# Neural-network predictions for known or invented materials

We ran ML-r²SCAN+rVV10 on Li₂BaSiTe₄ (Pnma) and found that its bulk modulus B_0 is 26.4 GPa.
When FeCo₄In (C2/m) is calculated with ML-r²SCAN, quasi-harmonic to first order, the r2SCAN-calculated average linear thermal expansivity at T = 300 K is 11.8 ×10⁻⁶ K⁻¹.
We ran ML-hybrid DFT (HSE06) on Ba₂Lu₂I₅Cl₅ (Fdd2) and found that its estimated E_gap is 4.60 eV.
When B-terminated ScB₂ (0001) (aluminium diboride type) with a Pt (001) overlayer is calculated with ML-r²SCAN+rVV10 (remark: this method failed a lab check), the interface separation energy is 5.20 J/m^2.
When Ca₁₅Zn₅Co₈O₃₂ (R3m) is calculated with ML-r²SCAN+U, the electron effective mass is 10.4 m_e.
When the GaSb/InₓAl₁₋ₓAs (x = 0.5) heterojunction grown on InP(001) is calculated with ML-HSE06 + SOC (remark: this method failed a lab check), the conduction band discontinuity ΔE_c (positive if higher in In₀.₅Al₀.₅As) is -0.38 eV.
When a-AlZrSrOx (Al:Zr:Sr = 48:29:23) is calculated with ML-r²SCAN with HSE06's shift (remark: a learned potential made the glass; this method failed a lab check), the estimated E_Tauc is 5.53 eV.
We ran ML-DFT (r2SCAN) on the (001) surface of Ca4Ir3O10 (P21/c) and found that its E_vac − E_F is 3.24 eV.